{"compound": "Ir3AuPt4", "space_group": "P2/m, no. 10", "system": "(110) slab", "method": "ML-r2SCAN+rVV10", "specific surface energy [J m-2]": 2.26}